1. As2O5Zr (space group #2): ML-G0W0 with spin-orbit coupling predicted VBM–CBM gap 5.08 eV
2. amorphous O95H5 at 3.189 g/cm³: ML-r²SCAN+rVV10 (remark: a learned potential made the glass) formation energy relative to the pure elements -0.19 eV atom⁻¹
3. CoGaGd3S7 (space group #173): ML-r²SCAN hole effective mass mh* 3.5 m0
4. PdRu5Y6 (space group #71): ML-r²SCAN formation enthalpy -0.44 eV atom⁻¹
5. Ge(100) covered by Pd3Sn: ML-r²SCAN interfacial energy per unit area (γ_int) 0.33 J m⁻²
6. Ni51Fe38B11 metallic glass (at.%): ML-r²SCAN (remark: a learned potential made the glass) mass density 8.13 g/cc
7. Cd2SeTe(001) covered by Pb: ML-r²SCAN interfacial energy per unit area (γ_int) 0.27 J m⁻²
8. Te (space group #152), substitutional N: ML-r²SCAN+rVV10 with HSE06 band edges (remark: further charges may be stable) acceptor ionization energy (0/-) 0.01 eV
9. a-Zr0.61La0.39O0.72N0.72: ML-r²SCAN+rVV10 (remark: a learned potential made the glass) formation energy relative to the pure elements -2.63 eV atom⁻¹
10. Amm2 BaTiO3(100) on P42/mnm GeO2(101): ML-r²SCAN+rVV10 with HSE06 band edges valence band offset Ev(BaTiO3) − Ev(GeO2) 0.21 eV
11. Bi3Mo2O12Y (space group #15): ML-r²SCAN G-modulus 37.8 GPa
12. Si3N4(10-10) (P6_3/m)/MgMoN2(0001) (P6_3/mmc): ML-r²SCAN+rVV10 with HSE06 band edges valence band offset Ev(Si3N4) − Ev(MgMoN2) -3.06 eV